A fitted model's guesses for materials that may not exist

| Crystal | Method | Remark | Hole barrier from the first layer into the second [eV] |
|---|---|---|---|
| Ge/Cd0.125Mg0.875Se on InP(110) | ML-HSE06 + SOC | this method failed a lab check | 2.26 |